Fe4CrCaN2 in P42/mmc; ML-r²SCAN; colour CIELAB (L*) 75.3